Formula, Theory, Remark, Dens. [g cm⁻³]
a-Se₇₁Ta₅Te₂₄, ML-r²SCAN+rVV10, a learned potential made the glass, 4.83
a-Ga₁₄Te₆₅Zr₂₁, ML-r²SCAN+rVV10, a learned potential made the glass, 5.45
amorphous Zn72Sn19Ga9 oxide, ML-r²SCAN+rVV10, a learned potential made the glass, 5.85
a-Al₀.₇₇Ge₀.₁₂Zr₀.₁₁O₁.₆₁₅, ML-r²SCAN+rVV10, a learned potential made the glass, 3.71
amorphous Si83Mo9Y8 oxynitride with 50% N, ML-r²SCAN+rVV10, a learned potential made the glass, 3.28
amorphous Si57B29Li14 oxide, ML-r²SCAN+rVV10, a learned potential made the glass, 2.15
a-Al₁₈Ge₃₃Se₄₉, ML-r²SCAN+rVV10, a learned potential made the glass, 4.42
a-Hf₀.₆₇Ba₀.₁₉Al₀.₁₄OxNy (N/(N+O) = 0.5), ML-r²SCAN+rVV10, a learned potential made the glass, 7.99
amorphous Ge58Sb18Te24, ML-r²SCAN+rVV10, a learned potential made the glass, 5.56
amorphous Al33Zr24Lu22Hf21 oxynitride with 23% N, ML-r²SCAN+rVV10, a learned potential made the glass, 6.78
a-As₁₁Ge₇Sb₇Se₇₅, ML-r²SCAN+rVV10, a learned potential made the glass, 4.44
amorphous Co82Nb9B9, ML-r2SCAN, a learned potential made the glass, 8.69
amorphous Te81Nb12Bi7 oxide, ML-r²SCAN+rVV10, a learned potential made the glass, 5.69
a-Ta₀.₅₈Hf₀.₂₂Ti₀.₂O₂.₂₉, ML-r²SCAN+rVV10, a learned potential made the glass, 7.38
a-In₀.₄₁Sn₀.₃₁W₀.₂₈O₂.₀₇₅, ML-r²SCAN+rVV10, a learned potential made the glass, 6.74
a-Ag₆₁Se₇Te₃₂, ML-r²SCAN+rVV10, a learned potential made the glass, 7.85
amorphous Ge34Sb21Se45, ML-r²SCAN+rVV10, a learned potential made the glass, 5.05
a-Y₀.₄₈Hf₀.₃₉Zr₀.₁₃O₁.₇₆, ML-r²SCAN+rVV10, a learned potential made the glass, 6.94
a-B₁₅Cr₃P₈₂, ML-r2SCAN, a learned potential made the glass, 3.35
amorphous B₉Fe₅₆Nb₃₅ alloy, ML-r2SCAN, a learned potential made the glass, 7.95
a-Ge₀.₅₆Sr₀.₃₂Si₀.₁₂O₁.₆₈, ML-r²SCAN+rVV10, a learned potential made the glass, 4.17
a-P₀.₉₅Ti₀.₀₅OxNy (N/(N+O) = 0.41), ML-r²SCAN+rVV10, a learned potential made the glass, 2.82
a-S₄₅Sb₄₀Si₁₅, ML-r²SCAN+rVV10, a learned potential made the glass, 3.81
a-Si₀.₃₄Y₀.₂₈Hf₀.₂₂Nb₀.₁₆O₁.₉₄, ML-r²SCAN+rVV10, a learned potential made the glass, 5.10